Q: What does ML-r2SCAN with HSE06 band edges give for Br on O's site in Mg8Mn3O11 (R-3m) (remark: further charges may be stable)?
A: The (0/+) defect level below the bottom of the conduction band is 0.11 eV.

Task: estimate the ML-DFT-HSE06 result for a nitrogen vacancy (VN) in SnInCN (Cm) (remark: further charges may be stable).
Answer: (0/+) defect level below the bottom of the conduction band 0.00 eV

Q: What does ML-r2SCAN with HSE06 band edges give for a molybdenum dopant on an arsenic site (MoAs) in Al₂Ga₂As₂O₉ (Pbam) (remark: further charges may be stable)?
A: The (0/+) defect level below the bottom of the conduction band is 2.73 eV.

Q: What does ML-r2SCAN with HSE06 band edges give for a silicon dopant on a vanadium site (Si_V) in V₃BiO₉ (P2₁/m) (remark: further charges may be stable)?
A: The (0/+) defect level below the bottom of the conduction band is 2.73 eV.

Task: estimate the ML-DFT-HSE06 result for a zinc dopant on a copper site (ZnCu) in barium copper sulfur fluoride (BaCuSF) (P4/nmm) (remark: further charges may be stable).
Answer: (0/+) defect level below the bottom of the conduction band 0.36 eV

Q: What does ML-r2SCAN with HSE06 band edges give for a hafnium vacancy (VHf) in hafnium tungstate (HfW₂O₈) (C2/c) (remark: further charges may be stable)?
A: The (0/+) defect level below the bottom of the conduction band is 3.36 eV.

Task: estimate the ML-DD-RSH-CAM result for an interstitial hydrogen atom (Hᵢ) in ZnMg₄Se₅ (I4̄) (remark: further charges may be stable).
Answer: (0/+) defect level below the bottom of the conduction band 1.72 eV

Q: What does ML-DFT-HSE06 give for a thulium dopant on a zinc site (TmZn) in zinc tin phosphide (ZnSnP₂) (I4̄2d) (remark: further charges may be stable; 4f levels left out)?
A: The (0/+) defect level below the bottom of the conduction band is 0.04 eV.

Q: What does ML-DFT-HSE06 give for a fluorine dopant on a tellurium site (FTe) in LaKTe₂ (R3̄m) (remark: further charges may be stable)?
A: The (0/+) defect level below the bottom of the conduction band is 0.06 eV.

Task: estimate the ML-r2SCAN+rVV10 with HSE06 band edges result for Mg on Cu's site in Cu2HgSiTe3Se (Cm) (remark: further charges may be stable).
Answer: (0/+) defect level below the bottom of the conduction band 0.02 eV

Q: What does ML-DFT-HSE06 give for P on S's site in Sc2S3 (C2/m) (remark: further charges may be stable)?
A: The (0/+) defect level below the bottom of the conduction band is 1.40 eV.

Task: estimate the ML-DFT-HSE06 result for a fluorine dopant on a sulfur site (FS) in niobium trisulfide (NbS₃) (P1̄) (remark: further charges may be stable).
Answer: (0/+) defect level below the bottom of the conduction band 0.71 eV

Q: What does ML-r2SCAN with HSE06 band edges give for a vanadium dopant on a gallium site in lanthanum gallate (LaGaO₃) (Pnma) (remark: further charges may be stable)?
A: The (0/+) defect level below the bottom of the conduction band is 2.67 eV.

Task: estimate the ML-DFT-HSE06 result for interstitial Te in HgZn3Te4 (P-43m) (remark: further charges may be stable).
Answer: (0/+) defect level below the bottom of the conduction band 1.18 eV

Q: What does ML-DD-RSH-CAM give for a nitrogen dopant on an oxygen site (NO) in PtZnTeO₆ (P312) (remark: further charges may be stable)?
A: The (0/+) defect level below the bottom of the conduction band is 3.40 eV.

Task: estimate the ML-DD-RSH-CAM result for an oxygen-on-magnesium antisite defect (OMg) in Zn₂MgO₃ (P2₁2₁2₁) (remark: further charges may be stable).
Answer: (0/+) defect level below the bottom of the conduction band 2.68 eV

Task: estimate the ML-r2SCAN with HSE06 band edges result for a vanadium dopant on a germanium site in Ag₂GeS₃ (Cmc2₁) (remark: further charges may be stable).
Answer: (0/+) defect level below the bottom of the conduction band 1.28 eV

Q: What does ML-r2SCAN with HSE06 band edges give for a tin dopant on an indium site (SnIn) in WIn₆O₁₂ (R3̄) (remark: further charges may be stable)?
A: The (0/+) defect level below the bottom of the conduction band is 0.04 eV.

Q: What does ML-DFT-HSE06 give for a bromine dopant on a sulfur site (BrS) in MnHg₇Cu₁₆Ge₈S₃₂ (Cm) (remark: further charges may be stable)?
A: The (0/+) defect level below the bottom of the conduction band is 0.06 eV.

Task: estimate the ML-DFT-HSE06 result for a manganese dopant on a nitrogen site (MnN) in Zn₄P₆N₁₂S (I4̄3m) (remark: further charges may be stable).
Answer: (0/+) defect level below the bottom of the conduction band 3.10 eV

Task: estimate the ML-r2SCAN with HSE06 band edges result for an interstitial hydrogen atom (Hᵢ) in iridium sesquisulfide (Ir₂S₃) (Pbcn) (remark: further charges may be stable).
Answer: (0/+) defect level below the bottom of the conduction band 0.36 eV

Task: estimate the ML-r2SCAN with HSE06 band edges result for a nitrogen dopant on an oxygen site (NO) in GaSc₃O₆ (Cmc2₁) (remark: further charges may be stable).
Answer: (0/+) defect level below the bottom of the conduction band 4.02 eV

Task: estimate the ML-r2SCAN+rVV10 with HSE06 band edges result for O on F's site in BaSb2F12 (P-1) (remark: further charges may be stable).
Answer: (0/+) defect level below the bottom of the conduction band 5.78 eV

Q: What does ML-r2SCAN+rVV10 with HSE06 band edges give for a scandium dopant on a magnesium site (ScMg) in Cd₃Mg₂Se₅ (I4̄m2) (remark: further charges may be stable)?
A: The (0/+) defect level below the bottom of the conduction band is 0.02 eV.